# Predictions of a model fitted to DFT for known or invented materials (not first-principles results)

When Ti2RuPtCu2Al2 [P-4m2] is calculated with ML-DFT-r2SCAN, the elastic constant (C13) is 164 GPa.
When Ag1 Au1 Cl5 F4 Rh1 [R3] is calculated with ML-r2SCAN+rVV10, the elastic constant (C13) is 17 GPa.